formula  symmetry  system  functional  remark  result
BaZn<sub>2</sub>In<sub>2</sub>  P4/nmm, no. 129  (111) facet  ML-r²SCAN  -  electron work function 3.38 eV
MnMoN2  P63/mmc  N on Mo's site  ML-DD-RSH-CAM  further charges may be stable  (0/+1) defect level above the top of the valence band 0.35 eV